Task: estimate the ML-r2SCAN result for a-ZrO2 with an AgTi metal gate, with 4.5 O/nm² at the interface (remark: a learned potential made the glass; this method failed a lab check).
Answer: gate electrode EWF 3.73 eV

Q: What does ML-r2SCAN give for crystalline Ta3Al on amorphous HfSiO4 (remark: a learned potential made the glass; this method failed a lab check)?
A: The gate electrode EWF is 4.08 eV.